Machine-learning estimates for real and hypothetical materials (not simulated directly)

Cu (111)/SnO₂ (110) was studied in ML-r2SCAN+rVV10 with HSE06 band edges, where its electron barrier equals -0.15 eV.

CuZn (110)/NaCl (110) was studied in ML-r2SCAN+rVV10 with HSE06 band edges, where its electron barrier equals 2.98 eV.